Crystal  Space group  Method  Result
monoclinic Y4Ni2O9(0 0 1)  P2_1/c, no. 14  ML-DFT (r2SCAN)  height of occupied surface states above the valence-band maximum (VBM) 0.21 eV
tetragonal NiRu4Ga5  P4/mmm, no. 123  ML-DFT (r2SCAN)  reflectivity at 650 nm 41 %